Read every value below as a machine-learned estimate of what the stated method would give, not as a calculation or measurement. Some random noise has been added.

The ML-predicted HSE06 prediction for the defect-pair binding energy (all species neutral, positive for attraction) of interstitial Ti directly beside an interstitial Cl atom in rutile TiO2 is 3.3 eV.
Entry for the Zn-on-Si substitution at an interface site in the Mo/SiGe(001) stack (remark: an idealized interface): ML-predicted r2SCAN segregation energy per atom (most stable interface position minus a position inside the semiconductor) = about -0.9 eV.
The ML-predicted HSE06 functional places the defect-defect binding energy for a single Co atom replacing Si and the Au interstitial in adjacent positions in the SiGe (F-43m) lattice (remark: all defects neutral) at about 2.1 eV.
The entry for a layer of RuAl(110) on a substrate of SrHfO3(001) (orthorhombic perovskite structure) with Cl at an areal density of 7.4 nm^-2 sandwiched between them (remark: this method failed a lab check: a work of adhesion's change between two substrates) records the ML-predicted r2SCAN+rVV10 relaxed adhesion energy (work per area to split the interface, minimized over which surface keeps the impurity) as about 0.7 J/m2.
This section concerns an extra Pd atom between lattice sites at the Si(001) face beneath a layer of ScCu (remark: an idealized interface), whose interface segregation energy (referenced to the dopant inside the semiconductor, negative if the best interface site attracts it) in ML-predicted r2SCAN is -1.61 eV.
